strontium tetraphosphate (C2/c) was studied in ML-r2SCAN + SOC, where its r2SCAN band gap with spin-orbit coupling equals 6.08 eV. Be2SnSiAs4 (I-4) was studied in ML-r2SCAN + SOC, where its r2SCAN band gap with spin-orbit coupling equals 0.84 eV. KRbBi2W4O16 (P2_1/m) was studied in ML-r2SCAN + SOC, where its r2SCAN band gap with spin-orbit coupling equals 2.89 eV. Within ML-r2SCAN + SOC, MgNiSi2N4 (I-4) is found to have a r2SCAN band gap with spin-orbit coupling of 0.82 eV. Within ML-r2SCAN + SOC, KNa4PI2 (R-3m) is found to have a r2SCAN band gap with spin-orbit coupling of 1.63 eV. Sr3Ag2Cd2P4 (P-3m1) was studied in ML-r2SCAN + SOC, where its r2SCAN band gap with spin-orbit coupling equals 0.41 eV. Cs18Sr5H3I24Cl (P3m1) was studied in ML-r2SCAN + SOC, where its r2SCAN band gap with spin-orbit coupling equals 3.71 eV. Within ML-r2SCAN + SOC, Ag4Sn12Te3SeCl24 (P312) is found to have a r2SCAN band gap with spin-orbit coupling of 1.76 eV. Within ML-r2SCAN + SOC, K2LiNbO4 (I-4) is found to have a r2SCAN band gap with spin-orbit coupling of 5.19 eV. PuZr7Hg8Cl48 (P2_1) was studied in ML-r2SCAN + SOC, where its r2SCAN band gap with spin-orbit coupling equals 1.14 eV. C12H8N6O2S (C2/c) was studied in ML-r2SCAN + SOC, where its r2SCAN band gap with spin-orbit coupling equals 2.98 eV. Rb2AgBr3 (Pnma) was studied in ML-r2SCAN + SOC, where its r2SCAN band gap with spin-orbit coupling equals 3.11 eV. Sc3TiO6 (Aea2) was studied in ML-r2SCAN + SOC, where its r2SCAN band gap with spin-orbit coupling equals 0.71 eV. Within ML-r2SCAN + SOC, RbMg3Pd(AsO4)3 (C2/c) is found to have a r2SCAN band gap with spin-orbit coupling of 1.51 eV. PdGaNbO6 (P4_2nm) was studied in ML-r2SCAN + SOC, where its r2SCAN band gap with spin-orbit coupling equals 1.02 eV. Be2GeSiN4 (I-4) was studied in ML-r2SCAN + SOC, where its r2SCAN band gap with spin-orbit coupling equals 4.05 eV. CdZn3Te4 (I-42m) was studied in ML-r2SCAN + SOC, where its r2SCAN band gap with spin-orbit coupling equals 1.39 eV. lead tellurite (P2_1/c) was studied in ML-r2SCAN + SOC, where its r2SCAN band gap with spin-orbit coupling equals 3.14 eV. Within ML-r2SCAN + SOC, Lu2InGaC2O2 (Pmn21) is found to have a r2SCAN band gap with spin-orbit coupling of 1.10 eV. Within ML-r2SCAN + SOC, GaPoBr (P2_1/c) is found to have a r2SCAN band gap with spin-orbit coupling of 1.33 eV. Within ML-r2SCAN + SOC, SrAsO2I (Cmcm) is found to have a r2SCAN band gap with spin-orbit coupling of 3.50 eV. Within ML-r2SCAN + SOC, C14H16Bi2OS (P2_1) is found to have a r2SCAN band gap with spin-orbit coupling of 2.47 eV. Cs6SeF4 (R-3) was studied in ML-r2SCAN + SOC, where its r2SCAN band gap with spin-orbit coupling equals 2.45 eV. Sr4Ti3O10 (Pbca) was studied in ML-r2SCAN + SOC, where its r2SCAN band gap with spin-orbit coupling equals 2.61 eV. C12H16BrNO3 (R-3) was studied in ML-r2SCAN + SOC, where its r2SCAN band gap with spin-orbit coupling equals 3.78 eV. Rb3NaBeSi2H10 (I41/a) was studied in ML-r2SCAN + SOC, where its r2SCAN band gap with spin-orbit coupling equals 3.34 eV. Within ML-r2SCAN + SOC, LiCN2H (Pbcm) is found to have a r2SCAN band gap with spin-orbit coupling of 4.75 eV. Within ML-r2SCAN + SOC, LiAcOTe (P4/nmm) is found to have a r2SCAN band gap with spin-orbit coupling of 2.58 eV. Ca5ZnSi5SnTe8 (P-42m) was studied in ML-r2SCAN + SOC, where its r2SCAN band gap with spin-orbit coupling equals 0.35 eV. Within ML-r2SCAN + SOC, BaIn2SnSe6 (C2/c) is found to have a r2SCAN band gap with spin-orbit coupling of 1.12 eV. Within ML-r2SCAN + SOC, CaBiAgSe3 (P21/m) is found to have a r2SCAN band gap with spin-orbit coupling of 0.61 eV. Within ML-r2SCAN + SOC, Rb2KInF6 (I4/m) is found to have a r2SCAN band gap with spin-orbit coupling of 6.37 eV.